Output of a DFT surrogate for real and hypothetical materials.

[ML-HSE06] Ca2Ba3O5(10-14) (space group R-3m, #166), from the bulk band edges: valence band maximum below the vacuum level = 3.98 eV